Machine-learning estimates, not calculations

With ML-DFT-HSE06, we obtain for Cl on O's site next to W on Zr's site in monoclinic ZrO2 [P21/c] a binding energy of the complex (positive means attraction) for Cl_O• + W_Zr× → (Cl_O–W_Zr)• of 0.34 eV.